Calculated results with some random noise added

| Crystal | Case | Method | Remark | Result |
|---|---|---|---|---|
| zinc-blende ZnS | Oᵢ migration, neutral | approximate DFT-r2SCAN | - | migration barrier for 3D diffusion 1.08 eV |
| tetragonal zirconia | Znᵢ migration, neutral | approximate DFT-r2SCAN | The r2SCAN search in the smaller supercell gave a path whose top lies 0.3 eV above this path's highest saddle in that same cell; With this defect the whole of the smaller supercell can distort from the tetragonal structure, and fall in r2SCAN by 1.5 eV; The lowest form's or the saddle's largest moves, in the smaller cell and then in HSE06, add up to over 0.8 Å, so HSE06's value is less sure | migration barrier within the (0 0 1) plane 1.54 eV |